Surrogate-model predictions

1. InGaZnO4 (P2/m), Fe on the Zn sublattice directly beside Sr at a site normally held by Ga, an ordered alloy: ML-estimated HSE06 binding energy (positive if they attract) (Fe_Zn(+1) + Sr_Ga(0) → Fe_Zn–Sr_Ga(+1)) 0.36 eV
2. diamond cubic Si (Fd-3m), interstitial F next to interstitial vanadium (V, which isn't a vacancy): ML-estimated HSE06 binding energy (positive if they attract) (F_i(+1) + vanadium_i(0) → F_i–vanadium_i(+1)) 1.35 eV
3. cuprite (Cu2O), nearest-neighbour pair of substitutional Li on the Cu site and Sc occupying one Cu site: ML-estimated HSE06 energy gain upon Li_Cu(0) + Sc_Cu(+1) → Li_Cu–Sc_Cu(+1) 0.21 eV
4. germanium, interstitial Cu as a nearest neighbour of the O interstitial: ML-HSE06 charge-neutral pair binding energy 0.25 eV
5. GaN (P63mc), As migration by the interstitial mechanism, wurtzite, charge +1: ML-HSE06 rate-limiting migration barrier 1.08 eV
6. SiC, +2 state of interstitially diffusing Ti, 3C: ML-r2SCAN migration energy 2.48 eV
7. alpha-Al2O3 (R-3c), interstitial Cr atom immediately neighbouring interstitial Be: ML-predicted HSE06 (remark: shallow levels aren't counted) +3/+2 level relative to the VBM 3.83 eV
8. SiGe, ordered as zinc blende (the real alloy is random), F_i-Li_i complex: ML-HSE06 (remark: shallow levels aren't counted) +2/0 level, VBM-referenced 0.06 eV
9. β-Si3N4, La on Si's site next to Lu on Si's site: surrogate HSE06 (remark: shallow levels aren't counted) E(+1/0) − E_VBM 0.53 eV
10. cubic Y2O3, one Zr atom in place of a host Y atom paired with a single Cu interstitial at nearest-neighbour distance: estimated HSE06 charge-conserving binding energy for Zr_Y(+1) + Cu_i(+2) → Zr_Y–Cu_i(+3) -0.3 eV
11. hexagonal La2O3, substitutional Ca on the La sublattice beside C replacing a La atom: surrogate HSE06 (remark: shallow levels aren't counted) +2/+1 level relative to the VBM 0.75 eV
12. HfO2 (Pca21), interstitial F atom paired with a single N atom replacing O at nearest-neighbour distance: estimated HSE06 defect-pair binding energy for N_O(+1) + F_i(-1) → N_O–F_i(0) 1.14 eV